Rough figures, taken from calculations and perturbed at random

1. θ-Al2O3 (C2/m), one Hf atom in place of a host Al atom directly beside a single Al vacancy: approximate HSE06 reaction energy gain for Hf_Al(+1) + v_Al(-2) → Hf_Al–v_Al(-1) 0.79 eV
2. Hf0.5Zr0.5O2 in hafnia's polar orthorhombic form, with Hf and Zr in alternate (001) planes, nearest-neighbor pair of W on the Hf site and a F_O substitution: approximate HSE06 transition level below conduction band (0/-1) 0.85 eV
3. β-Si3N4, 0 state of Pt on interstitial sites: approximate r2SCAN rate-limiting migration barrier (along [0 0 1]) 0.23 eV
4. polar orthorhombic HfO2 (Pca21), nearest-neighbour pair of Sr on the Hf sublattice and substitutional Ta on the Hf site: approximate HSE06 (remark: some electrons of Sr_Hf–Ta_Hf(-4) may be the host's own) pair binding energy (Sr_Hf(-2) + Ta_Hf(-2) → Sr_Hf–Ta_Hf(-4)) -0.18 eV
5. beta-Ga2O3 (C2/m), Ca_Ga-Li_Ga complex: approximate HSE06 (remark: the host may rearrange around Ca_Ga–Li_Ga(+1)) fixed-charge binding energy (q = +1) 1.94 eV
6. zinc-blende GaAs, O substituting for As next to Be substituting for Ga: approximate HSE06 (remark: the host may rearrange around Be_Ga–O_As(-2); the host may rearrange around O_As(-1)) stabilization energy of the pair in Be_Ga(-1) + O_As(-1) → Be_Ga–O_As(-2) 0.14 eV
7. bulk hexagonal BN, Al on B's site next to Mg on B's site: approximate HSE06 (remark: Al_B–Mg_B(+1) has rearranged away from the named sites; Al_B–Mg_B(0) has rearranged away from the named sites) location of ε(+1/0) above the valence band edge 0.84 eV
8. 4H-SiC, Be_Si-Sc_Si pair: approximate HSE06 (remark: Be_Si–Sc_Si can rearrange into a lower defect) -2/-3 thermodynamic level (from VBM) 2.03 eV
9. C, interstitial In atoms, q = +1, diamond-cubic: approximate r2SCAN (remark: In r2SCAN a form with the displaced host atom further from the guest, or the host further rearranged, lies up to 0.6 eV below the lowest compact form; At the highest saddle the closed shell isn't the lowest electronic state; If the spin changes on the way, to 2 unpaired electrons, the barrier in r2SCAN could be as low as 4.68 eV; If the spin changes on the way, to 2 unpaired electrons, the barrier in HSE06 could be as low as 4.81 eV) long-range migration barrier (in all three dimensions) 4.75 eV
10. diamond-cubic Ge (Fd-3m), V_Ge vacancy paired with a Li_i interstitial: approximate HSE06 (remark: the atom fills the vacancy) binding energy (attraction positive) for v_Ge(-1) + Li_i(+1) → v_Ge–Li_i(0) 0.59 eV
11. Si (Fd-3m), As migration by the vacancy mechanism, diamond-cubic, on Si's site, paired with a vacancy of Si, charge 0, unpaired electrons: 1: approximate r2SCAN rate-limiting migration barrier (in all three dimensions) 1.52 eV
12. wurtzite GaN (P63mc), Ga vacancy immediately neighbouring B at a site normally held by Ga: approximate HSE06 (remark: B_Ga–v_Ga can rearrange into a lower defect) ε(0/-1) above the valence band maximum 1.3 eV